ML estimates (not simulated directly).

1. Sc2In2Hf [I4/mmm]: ML-r2SCAN bulk modulus 79 GPa
2. Be2Te3P4H2Br3 [P-1, no. 2]: ML-r2SCAN+rVV10 estimated band gap 1.57 eV
3. V2BaO5 [P212121, no. 19]: ML-r2SCAN+U shear modulus 34.5 GPa
4. TiSi on N-terminated diamond(001): ML-r2SCAN with HSE06 band edges (remark: this method failed a lab check) electron barrier 3.35 eV
5. Hf2TiS6 [C2/m], Al on Hf's site: ML-r2SCAN+rVV10 with HSE06 band edges (remark: further charges may be stable) transition level above valence band (+1/0) 0.13 eV
6. IrO2 on a diamond(001) substrate: ML-r2SCAN with HSE06 band edges (remark: this method failed a lab check) electron barrier 4.03 eV
7. amorphous Zr35Fe23Y23Sr19 oxynitride with 29% N: ML-r2SCAN+rVV10 (remark: a learned potential made the glass) formation energy -2.74 eV/atom
8. monoclinic Nb2Se(100)/cubic LaAlO3(110) interface: ML-r2SCAN+rVV10 (remark: this method failed a lab check) work of separation 1.15 J/m²
9. film of hexagonal Pt2B(0001) on zircon-type ZrSiO4(100): ML-r2SCAN+rVV10 with HSE06 band edges (remark: this method failed a lab check) electron barrier 2.32 eV
10. 1L MoSSe (S side down)/VS2: ML-r2SCAN+rVV10 unrelaxed work of separation 0.34 J/m²
11. melt-quenched amorphous Ta0.67Y0.33O2.17: ML-r2SCAN with HSE06's shift (remark: a learned potential made the glass; this method failed a lab check) estimated Tauc gap 4.84 eV
12. melt-quenched amorphous Si0.4Al0.34Y0.26OxNy (N/(N+O) = 0.2): ML-r2SCAN (remark: a learned potential made the glass) estimated gap with tail states 3.65 eV
13. MoNaK3O5 [Pc, no. 7]: ML-r2SCAN bulk modulus 34.9 GPa
14. Be2ZnSeS2 [Cmc21, no. 36]: ML-r2SCAN+rVV10 hole mass 0.80 m_e
15. Al2CaSiO6 [P21/c, no. 14]: ML-r2SCAN, averaged at 300 K, over all directions mean hole mass 5.4 mₑ
16. amorphous Ta42Hf38Zn13Nb7 oxide: ML-r2SCAN+rVV10 (remark: a learned potential made the glass) Young's modulus 110 GPa
17. Sr2CuAsN [P2/m]: ML-r2SCAN estimated band gap 0.00 eV
18. amorphous Si66Ba34 oxynitride with 51% N: ML-r2SCAN+rVV10 (remark: a learned potential made the glass) density 3.97 g/cm³
19. PdSc3Y2Ge4 [P-4m2, no. 115]: ML-r2SCAN plasma frequency 2.39 eV
20. Cu2InCd2Cs4Se9 [C2/c, no. 15]: ML-HSE06 estimated band gap 0.43 eV
21. Mo10Ag6O33 [P-1, no. 2], H in an interstitial position (H_{i}): ML-r2SCAN with HSE06 band edges (remark: further charges may be stable) transition level above valence band (+1/0) 2.15 eV
22. C22H20ZnIn6O10 [P-1, no. 2]: ML-r2SCAN+rVV10 formation energy -0.43 eV/atom
23. InAsS4 [I-4, no. 82], S-on-In antisite (S_{In}): ML-HSE06 (remark: further charges may be stable) transition level above valence band (+1/0) 1.01 eV
24. tetragonal CoSn2(110)/cubic InP(100) interface: ML-r2SCAN+rVV10 (remark: this method failed a lab check) work of separation 1.60 J/m²
25. amorphous Ge33Se31S36: ML-r2SCAN (remark: a learned potential made the glass) static dielectric constant 7.04
26. R3m MoS2(0001) on Fd-3m Ge(100): ML-r2SCAN+rVV10 with HSE06 band edges valence offset (film less substrate) -0.80 eV
27. Cu8Ga7AsO16 [C2/m], (010) surface, from the bulk band edges: ML-r2SCAN ionization potential 4.89 eV
28. WBiVKS7 [P21/m, no. 11]: ML-r2SCAN mean lattice thermal conductivity with one isotope of each element at 300 K by the Boltzmann equation in r2SCAN 0.88 W/(m K)
29. Ca3Si3Sn2Pt4O21 [Pnma], (100) surface, from the bulk band edges: ML-r2SCAN ionization potential 5.97 eV
30. KLiB2S8O28 [P21/m]: ML-r2SCAN formation energy -1.53 eV/atom
31. C35H27N3O2 [C2], Br on O's site, in the growth that favours it most: ML-r2SCAN with HSE06 band edges (remark: further charges may be stable) formation energy with Fermi level in mid gap 1.95 eV
32. Bi [R-3m, no. 166], Ge in dilute solid solution: ML-r2SCAN+rVV10 heat of solution from its element 0.67 eV